Task: estimate the ML-r²SCAN+rVV10 result for SrPdF$_4$ in I4/mcm.
Answer: ε(0) 5.70

Task: estimate the ML-r²SCAN+rVV10 result for the (010) face of HCaBr$_3$ in Cmcm.
Answer: IP 7.52 eV